Estimated by a model fitted to DFT

HoTe(100) [Fm-3m]/WN(10-12) [P-6m2] interface | estimated r2SCAN+rVV10 | interface separation energy 2.3 J m-2
Mo3Ga(110) [Pm-3n]/AlAsO4(10-12) [P3121] interface | estimated r2SCAN+rVV10 (remark: this method failed a lab check: work of separation) | interface separation energy 3.4 J m-2
Cu2HgGeS4(001) [I-42m]/Bi2Al4O9(001) [Pbam] interface | estimated r2SCAN+rVV10 | interface separation energy 0.5 J m-2
LaGa2(0001) [P6/mmm]/Os(10-10) [P63/mmc] interface | estimated r2SCAN+rVV10 | interface separation energy 3.6 J m-2
Ti4O5(100) [I4/m]/TaAs2(10-1) [C2/m] interface | estimated r2SCAN+rVV10 | interface separation energy 2.1 J m-2
TbHg(110) [Pm-3m]/Sb2Te(0001) [P-3m1] interface | estimated r2SCAN+rVV10 | interface separation energy 1.6 J m-2
P6/mmm ScB2(10-11) on Im-3m Li(110) | estimated r2SCAN+rVV10 | interface separation energy 2 J m-2
YbIn(110) [Pm-3m]/ZrMo2(111) [Fd-3m] interface | estimated r2SCAN+rVV10 | interface separation energy 3.2 J m-2
RuAl(110) coating on SrO-terminated SrTiO3(001) | estimated r2SCAN+rVV10 (remark: this method failed a lab check: a work of adhesion's change between two substrates) | work of interfacial separation per unit area 0.8 J m-2
MnSe(100) [Fm-3m]/Ca2Ge(001) [Pnma] interface | estimated r2SCAN+rVV10 | interface separation energy 1.1 J m-2
CdS(100) [F-43m]/SnF4(001) [I4/mmm] interface | estimated r2SCAN+rVV10 | interface separation energy 0.3 J m-2
P6/mmm SrPd5(11-21) on P63/mmc Ru(0001) | estimated r2SCAN+rVV10 | interface separation energy 3.5 J m-2